# ML estimates for possibly hypothetical materials (not first-principles results)

[ML-r2SCAN] Ta₂Co₄Rh₃ (C2/m): ΔEf = -0.23 eV atom⁻¹
[ML-r2SCAN+rVV10] (103) LiScHfS₄ surface (Imma), from the bulk band edges: ionization energy = 6.14 eV
[ML-r2SCAN+rVV10] TiC(100)–ML MoS₂ interface: unrelaxed work of separation W_sep = 0.47 J/m2
[ML-r2SCAN] MgBeS2 (I-42d): r2SCAN electronic dielectric constant = 4.39
[ML-r2SCAN] ScNi₂Ge (P6₃/mmc): modulus of rigidity = 72 GPa
[ML-r2SCAN] Dy₂NiPd₃Si₄ (P4̄m2): electron-phonon resistivity at 300 K = 19.9 micro-ohm cm
[ML-r2SCAN+U] Cs₆Co₂O₇ (P2₁/c): hole eff. mass = 26.5 mₑ
[ML-r2SCAN+rVV10] Fr₂MgTe₂ (Ibam): ΔEf = -1.23 eV atom⁻¹